# Output of a DFT surrogate for known or invented materials

terbium cobalt titanium oxide (Tb2CoTiO6) (P2_1/c); ML-r2SCAN+U; elastic stiffness constant C12 145 GPa
C2H8At2MnN4O2 (Iba2); ML-r2SCAN+rVV10; elastic stiffness constant C12 14 GPa
Ca-Cu-Al compound Ca12Cu6Al (Im-3); ML-r²SCAN; elastic stiffness constant C12 20 GPa
ZnCa2SbN (P2_1/m); ML-r2SCAN+rVV10; elastic stiffness constant C12 34 GPa